ML estimates (not simulated directly):

Within ML-r2SCAN and r2SCAN+rVV10, Sn₃SrS₄ [No. 144] is found to have a low-frequency dielectric constant of 23.9.